Estimated by a model fitted to DFT

Pm-3m HoTl(110) on I4/mcm Hf2Ge(112) was studied in estimated r2SCAN+rVV10, where its work of interfacial separation equals 2.7 J m-2.

Within estimated r2SCAN+rVV10, a trigonal La2O3(0001)/GdAlO3(110) junction is found to have a work of interfacial separation of 1.47 J m-2.